Estimates, from a fitted model

Columns: ML-estimated elastic constant C44 [GPa]; ML-estimated Debye θ [K]; ML-estimated bulk modulus [GPa]
Al0.48Be0.32Co6.32W0.88 | 143 450 218
Ag3NaCr2O8 | 14.4 260 55
MgP2Pb3O9 | 41.9 320 69
Mo0.9Be0.1N | 155 610 327
Co2.633Ni0.359O4 | 86 510 214
CdN2 | 20.0 290 67
Zr0.6Y0.4O1.91 | 91 580 165
Eu7Te13 (space group R-3m, No. 166) | 18.5 170 41.1
Cr0.819Co0.091Se2 | 29.8 260 55
HfAl1.54Zn1.46 | 81 390 107
YAs2Si2C (space group I4/mmm, No. 139) | 39.9 380 86
TbTe2 | 26.9 210 64
Pt3B | 43.0 240 264
KCaF3 | 20.5 420 50
Ca2Cu2Sb2O (space group P63/mmc, No. 194) | 24.9 250 62
GeO | 42.5 380 39.6
AsH12C4Cl | 3.14 240 8.4
Xe0.75B0.25 | 4.63 98 9.0
Sr2ZrSb4O10 | 24.8 290 46.0
La4O3 | 26.4 250 76
MgBrCl | 6.2 230 22.5
As0.4Ni3.6 (space group Fm-3m, No. 225) | 105 400 184
Zn0.9Au0.1 | 41.0 270 88
Mn23Pt6 (space group Fm-3m) | 109 340 116